Output of a DFT surrogate for materials that may not exist (not calculations).

## BaCa4Sn5 in P4/mmm
ML-DFT (r2SCAN) results
interband ε2 (0.75 eV): 32.3

## CsCl-type RhMn
ML-DFT (r2SCAN) results
interband ε2 (0.75 eV): 42.3